Estimated by a model fitted to DFT

zinc blende AsB, migration of the C interstitial, q = +2 by ML-HSE → migration barrier 1.25 eV
WC-type tantalum nitride, vacancy-assisted diffusion of substitutional Au on N sites by ML-predicted r²SCAN → migration barrier 4.95 eV
SiC [F-43m], Lu migration by the vacancy mechanism, 3C, on Si's site, paired with a vacancy of Si, charge +3 by ML-predicted r²SCAN → migration barrier 5.27 eV
SiGe [F-43m], Al migration by the interstitial mechanism, ordered zinc-blende, charge 0 by ML-estimated r²SCAN → migration barrier 1.44 eV
AlAs, migration of the Ta interstitial, q = +2 by ML-estimated r²SCAN → migration barrier 1.8 eV
fluorite-type CaF₂, migration of the vanadium interstitial, q = +1 by ML-r²SCAN → migration barrier 1.6 eV
CdTe, migration of the Hf interstitial, q = +2 by ML-r²SCAN → migration barrier 1.25 eV
diamond-cubic C, migration of the Mn interstitial, q = +2 by estimated HSE → migration barrier 2.01 eV
corundum Al₂O₃, migration of the Cr interstitial, q = 0 by ML-estimated HSE → migration barrier 3.15 eV
ZnSe [F-43m], Ta migration by the interstitial mechanism, zinc-blende, charge 0 by ML-estimated r²SCAN → migration barrier 1.22 eV
TeZn, diffusion of the W_Zn-V_Zn complex, q = 0 by ML-estimated r²SCAN → migration barrier 1.71 eV
GaP, diffusion of the F_P-V_P complex, q = -1 by ML-predicted HSE → migration barrier 2.65 eV
cuprite Cu₂O, migration of the Zn interstitial, q = 0 by ML-estimated r²SCAN → migration barrier 0.27 eV
zinc blende SZn, migration of the As interstitial, q = -1 by surrogate HSE → migration barrier 0.93 eV
WS2 [P63/mmc], Bi migration by the interstitial mechanism, bulk 2H, charge +3 by estimated r²SCAN → migration barrier 1.58 eV
bixbyite In₂O₃, diffusion of the Ni_In-V_In complex, q = -2 by ML-estimated HSE → migration barrier 2.13 eV